Estimates only: a machine-learned model predicted what each named method would give, and no value below is a calculation or measurement. Some random noise has been added.

System: the Hf_Si–Li_i center in Si-I; functional: estimated HSE; association energy for neutral pair from neutral constituents (> 0 is attractive): 0.3 eV.
Estimated full dissociation energy (cost of separating the cluster into a vacancy and individual dopants, all neutral) for the MgZnV complex in Si (silicon) (estimated HSE): about 4.26 eV.
This section concerns Si-I containing an interstitial Hf atom attached to a vacancy decorated with four As on adjacent substitutional sites, whose trap binding energy (last interstitial only, all species neutral, positive if trapped) in estimated HSE is about 2.0 eV.
At the estimated HSE level, the binding energy of the complex (positive = bound) for neutral defects for the vacancy-N pair (Vac_Si–N_Ge) in zinc-blende SiGe (an ordered alloy) is 2.5 eV.
For the complex formed by substitutional oxygen on the germanium site and vanadium at an interstitial site in zincblende Si0.5Ge0.5 (an ordered alloy), we find the estimated HSE binding energy (positive if they attract) (between neutral defects) to be 2.37 eV.
For interstitial Pd attached to a cluster of three B substituted next to a vacancy in silicon-I, the trap binding energy (last interstitial only, all species neutral, positive if trapped) at the estimated HSE level of theory is 3.46 eV.
This section concerns a monovacancy with three C substituted in its first shell in diamond-cubic Ge (Fd-3m) with the Al interstitial attached (remark: all defects neutral), whose interstitial trapping energy in estimated HSE is 6.2 eV.
System: a pair made of S on the Ge site and the Al interstitial in zinc-blende SiGe (ordered alloy); functional: estimated HSE; binding energy of the complex for neutral pair from neutral constituents (isolated defects minus complex): 2.7 eV.
Going by estimated HSE, the binding energy Eb (isolated defects minus complex) for neutral defects for the Bi–S complex (BiGe–SGe) in zinc blende Si0.5Ge0.5 (No. 216, atomically ordered alloy) should be about 0.43 eV.
In estimated HSE, the capture energy (drop in energy on adding one neutral interstitial to the neutral cluster) associated with a cluster of one As substituted next to a vacancy in diamond-cubic Ge after capturing interstitial N is about 3.18 eV.
For Li on Ge's site next to interstitial Hf in zinc-blende SiGe (F-43m, an ordered alloy), estimated HSE gives the binding energy (positive if they attract) (between neutral defects) as 2.7 eV.
Question: For the Mg2GeV complex in diamond cubic Si (Fd-3m), what is the total complex binding energy (summed formation energies of the neutral constituents minus that of the neutral cluster) in estimated HSE? Answer: about 5.0 eV.
What does estimated HSE give for the binding energy (positive if they attract) (between neutral defects) of the Ga_Si–Ta_i complex in zinc-blende Si0.5Ge0.5 (ordered alloy)? 1.55 eV.
The estimated HSE functional places the E$_{bind}$ for neutral pair from neutral constituents (positive means attraction) for Te on Ge's site next to interstitial Li in diamond-cubic Ge (Fd-3m) at 0.4 eV.
